Properties predicted by machine learning for real and hypothetical materials:

When the (21-30) hexagonal In3SbTe2 surface (space group No. 186) is calculated with ML-RPBE, the RPBE-calculated adsorption energy E_ads for OH is 0.2 eV.

We ran ML-DFT-HSE06 on the N_O defect in orthorhombic La2WO6 (space group No. 19) (remark: further charges may be stable) and found that its E(+1/0) - E_VBM is 2.0 eV.